Estimates, from a fitted model

# ML-estimated Debye characteristic temperature [K]; ML-estimated bulk modulus [GPa]
BaPtS2 is 190 44.5
palladium selenide (Pd5Se4) is 240 104
thulium oxide (TmO4) is 340 83
La0.9Sm0.1BiAsO is 220 68
Sr2P2Mn2CuO2 is 310 75
dysprosium platinum carbide (Dy3PtC4) is 400 156
ZnNi2Se2O is 260 81
HfNbTiBZr is 330 136